compound & symmetry & system & functional & ionization energy [eV] \\
\hline
Zn$_{2}$SrP$_{2}$ & I4/mmm & (101) surface, from the bulk band edges & ML-hybrid DFT (HSE06) & 4.4 \\
ReSe2F3 & P21/c & (10-1) surface, from the bulk band edges & ML-r²SCAN+rVV10 & 6.5 \\
WFeYBa$_{6}$O$_{12}$ & R$\bar{3}$c & (10$\bar{1}$1) surface, from the bulk band edges & ML-r²SCAN+U & 4.0 \\
CaSn(BO3)2 & R-3 & (0001) surface, from the bulk band edges & ML-hybrid DFT (HSE06) & 5.8 \\
TaLuO$_{4}$ & I4$_{1}$/a & (101) surface, from the bulk band edges & ML-DFT (r2SCAN) & 6.0 \\
monoclinic NaSn$_{2}$BrO$_{6}$ & #14 & (100) surface plane, from the bulk band edges & ML-DFT (r2SCAN) & 5.9 \\
MoBiSrLiO$_{6}$ & P2$_{1}$ & (001) surface, from the bulk band edges & ML-DFT (r2SCAN) & 5.5 \\
Ga$_{2}$Mg$_{2}$O$_{5}$ & C2/m & (131) surface, from the bulk band edges & ML-DFT (r2SCAN) & 6.3 \\
ZnAgF3 & Pnma & (010) surface, from the bulk band edges & ML-DFT (r2SCAN) & 6.6 \\
Co$_{2}$NaO$_{4}$ & I4$_{1}$/amd & (101) surface, from the bulk band edges & ML-r²SCAN+U & 4.6 \\
Ti$_{3}$O$_{5}$F & P$\bar{1}$ & (110) surface, from the bulk band edges & ML-hybrid DFT (HSE06) & 5.7 \\
AgAl3As2Se2 & P-4m2 & (114) surface, from the bulk band edges & ML-r²SCAN+rVV10 & 5.5 \\
ZnSr$_{2}$AsN & P2$_{1}$/m & (010) surface, from the bulk band edges & ML-hybrid DFT (HSE06) & 3.5 \\
EuBi2O4Br & P4/mmm & (114) surface, from the bulk band edges & ML-hybrid DFT (HSE06) & 6.4 \\
CaS$_{2}$O$_{5}$ & Pbcn & (010) surface, from the bulk band edges & ML-hybrid DFT (HSE06) & 7.8 \\
CaCl$_{2}$ & Pnma & (210) surface, from the bulk band edges & ML-r²SCAN+rVV10 & 7.9 \\
Cu3MnO6 & C2 & (001) surface, from the bulk band edges & ML-DFT (r2SCAN) & 6.4 \\
BaB$_{2}$Se$_{6}$ & Cmce & (110) surface, from the bulk band edges & ML-hybrid DFT (HSE06) & 5.7 \\
NiPbO$_{3}$ & R$\bar{3}$ & (01$\bar{1}$2) surface, from the bulk band edges & ML-r²SCAN+U & 6.4 \\
Ba15H24I2Br4 & Pmm2 & (131) surface, from the bulk band edges & ML-DFT (r2SCAN) & 4.4 \\
NbCa$_{3}$P$_{3}$O & Pnma & (011) surface, from the bulk band edges & ML-r²SCAN+rVV10 & 4.1 \\
RbNi$_{4}$La$_{3}$O$_{9}$ & P2/c & (110) surface, from the bulk band edges & ML-DFT (r2SCAN) & 3.8 \\
LiVO(SeO3)2 & Cmcm & (100) surface, from the bulk band edges & ML-r²SCAN+rVV10 & 6.7 \\
Lu$_{2}$O$_{6}$Se & Ccce & (111) surface, from the bulk band edges & ML-DFT (r2SCAN) & 7.2 \\